These calculated values have been blurred a little, so none is exact

approximate HSE run on alpha-quartz SiO2 (P3221), B on Si's site next to C on O's site finished: E(0/1-) - E_VBM = 5.36 eV
approximate HSE run on germanium-I, V_Ge–N_Ge pair finished: binding energy E_b (N_Ge¹⁺ + V_Ge¹⁻ ⇌ (N_Ge-V_Ge)⁰, positive means attraction) = 1.46 eV
approximate HSE run on cubic yttrium(III) oxide, V_Y–Si_Y pair (remark: Si_Y–v_Y(+2) can rearrange into a lower defect; the host may rearrange around Si_Y–v_Y(+2); a lower state of Si_Y–v_Y(+2) may be missing; the host may rearrange around Si_Y–v_Y(+1)) finished: E(2+/1+) - E_VBM = 0.33 eV
approximate HSE run on Si2N2O (Cmc21), vacancy of N next to a vacancy of Si (remark: v_N–v_Si(-1) can rearrange into a lower defect; v_N–v_Si can rearrange into a lower defect; v_N can rearrange into a lower defect; the host may rearrange around v_Si(-2); v_Si can rearrange into a lower defect) finished: binding energy E_b (V_N¹⁺ + V_Si²⁻ ⇌ (V_N-V_Si)¹⁻, positive means attraction) = 5.6 eV
approximate HSE run on α-aluminium oxide, N_O–Ga_Al pair finished: binding energy E_b (Ga_Al⁰ + N_O¹⁻ ⇌ (Ga_Al-N_O)¹⁻, positive means attraction) = 0.33 eV
approximate r²SCAN run on gallium(III) antimonide (GaSb) (F-43m), H diffusing interstitially, zinc-blende, singly positive finished: migration energy (E_m) for three-dimensional transport = 0.53 eV
approximate HSE run on α-quartz germanium oxide, P_Ge–F_O pair (remark: F_O–P_Ge(0) has rearranged away from the named sites) finished: E(2+/0) - E_VBM = 4.41 eV
approximate HSE run on ferroelectric orthorhombic hafnium dioxide, Si_Hf finished: E(1-/2-) - E_VBM = 5.15 eV
approximate HSE run on CuAu-type InGaAs2, Si_Ga–Si_Ga pair, ordered arrangement of the alloy atoms (remark: Si_Ga–Si_Ga(+2) can rearrange into a lower defect) finished: binding energy E_b (neutral pair from neutral constituents, positive means attraction) = -0.63 eV
approximate HSE run on gallia (Ga2O3) (C2/m), Cu diffusing interstitially, β-phase, doubly positive, unpaired electrons: 1 finished: barrier to migration in the [0 1 0] direction = 0.01 eV
approximate HSE run on monoclinic ZrO2 (P21/c), Ta on Zr's site next to a vacancy of O finished: E(1+/0) - E_VBM = 4.3 eV
approximate HSE run on wurtzite gallium(III) nitride (P6_3mc), Sc_Ga–O_N pair finished: binding energy E_b (neutral pair from neutral constituents, positive means attraction) = 0.62 eV
approximate HSE run on elemental silicon-I, Se_Si–Ge_Si pair finished: binding energy E_b (Ge_Si⁰ + Se_Si²⁺ ⇌ (Ge_Si-Se_Si)²⁺, positive means attraction) = 0.18 eV
approximate r²SCAN run on stannous oxide (SnO) (P4/nmm), Co diffusing interstitially, tetragonal, singly positive, unpaired electrons: 2 finished: ΔE_m for migration in the (0 0 1) plane = 0.44 eV
approximate HSE run on hafnium zirconate (HfZrO4) (Pc), Si_Hf–La_Zr pair, ordered arrangement of the alloy atoms finished: binding energy E_b (neutral pair from neutral constituents, positive means attraction) = 0.44 eV
approximate HSE run on 4H-carborundum, Si_C–B_C pair finished: E(1+/0) - E_VBM = 1.21 eV